{"formula": "FrSr2Ca2F9 (francium strontium calcium fluoride)", "sg": "R3m, no. 160", "xc": "ML-DFT (r2SCAN)", "formation energy with SOC [eV/atom]": -3.77}